Estimated by a model fitted to DFT

Pt (111) grown on TaAs (001) by ML-r²SCAN+rVV10 → work of separation per unit area 5.9 J/m^2